Machine-learning estimates, not calculations

| compound | theory | remark | separation work [J m-2] |
|---|---|---|---|
| P63/mmc NiAs(10-11) on I4/mcm V5Si3(110) | estimated r2SCAN+rVV10 | - | 3.72 |
| NbRu (101) with a BiTi8O7 (010) overlayer | estimated r2SCAN+rVV10 | - | 3.01 |
| BaNb4O6 (001) with an YSb (100) overlayer | estimated r2SCAN+rVV10 | - | 1.37 |
| Ca2Ge (001) with a TiB2 (10-11) overlayer | estimated r2SCAN+rVV10 | this method failed a lab check: work of separation | 1.82 |